{"compound": "Sr6Al3PS2", "space_group": "C2", "method": "ML-r2SCAN+rVV10", "enthalpy of formation [eV atom⁻¹]": -1.16}
{"compound": "rubidium lithium palladium selenide (RbLiPdSe2)", "space_group": "Imm2", "method": "ML-r2SCAN+rVV10", "enthalpy of formation [eV atom⁻¹]": -1.02}
{"compound": "CsK2Li6Cu3O6", "space_group": "R32", "method": "ML-r²SCAN", "enthalpy of formation [eV atom⁻¹]": -1.46}
{"compound": "cadmium aluminum oxide (CdAl2O4)", "space_group": "R3m", "method": "ML-GGA-PBEsol", "enthalpy of formation [eV atom⁻¹]": -2.42}
{"compound": "PbSc3Te6", "space_group": "R-3", "method": "ML-r²SCAN", "enthalpy of formation [eV atom⁻¹]": -1.09}
{"compound": "CuIn3", "space_group": "Pmmn", "method": "ML-r²SCAN", "enthalpy of formation [eV atom⁻¹]": 0.02}
{"compound": "lanthanum osmium antimonide (LaOsSb3)", "space_group": "I4mm", "method": "ML-r2SCAN+rVV10", "enthalpy of formation [eV atom⁻¹]": -0.47}
{"compound": "TiV2As2O12", "space_group": "I4", "method": "ML-r²SCAN", "enthalpy of formation [eV atom⁻¹]": -2.10}
{"compound": "strontium thorium plutonium nitride (Sr4Th3PuN8)", "space_group": "R-3m", "method": "ML-r²SCAN", "enthalpy of formation [eV atom⁻¹]": -1.48}
{"compound": "indium gallium germanide (InGa2Ge3)", "space_group": "Imm2", "method": "ML-r²SCAN", "enthalpy of formation [eV atom⁻¹]": 0.02}
{"compound": "MnWSe4", "space_group": "P-6m2", "method": "ML-r2SCAN+rVV10", "enthalpy of formation [eV atom⁻¹]": -0.59}
{"compound": "Nb-Zn-Cr-W compound Nb4Zn3Cr3W4", "space_group": "Pmn21", "method": "ML-r²SCAN", "enthalpy of formation [eV atom⁻¹]": 0.04}
{"compound": "palladium copper antimonide (Pd2CuSb)", "space_group": "Fm-3m", "method": "ML-r²SCAN", "enthalpy of formation [eV atom⁻¹]": -0.27}
{"compound": "K4ScCe3O8", "space_group": "R-3m", "method": "ML-r2SCAN+rVV10", "enthalpy of formation [eV atom⁻¹]": -2.98}
{"compound": "Rh5SiIn6", "space_group": "Cmmm", "method": "ML-r²SCAN", "enthalpy of formation [eV atom⁻¹]": -0.40}
{"compound": "RbSr3Te3Br", "space_group": "P4/mmm", "method": "ML-r2SCAN+rVV10", "enthalpy of formation [eV atom⁻¹]": -1.96}